{"compound": "Hf3ScS2N7", "space_group": "R-3", "method": "ML-DFT-r2SCAN", "G-modulus [GPa]": 72}